ML estimates.

- Ibam Ba2ZnSb2(110) on I41/amd ScVO4(101): ML-r²SCAN+rVV10 (remark: this method failed a lab check) ideal work of separation 0.89 J/m²
- RbBaMnNbO6 (space group F-43m), temperature: 300: ML-r2SCAN isotopically pure average lattice thermal conductivity at room temperature (r2SCAN, BTE) 8.9 W/(m·K)
- V4WRu (space group P4/mmm), neutral Ru vacancy defect (Va_Ru), under ruthenium-rich conditions: ML-r2SCAN E_f 3.57 eV
- Hf2Ni3P4Pd (space group P-3m1), Ni–Hf exchange defect, charge: 0: ML-r2SCAN formation energy of a pair of neighbouring anti-site defects 2.94 eV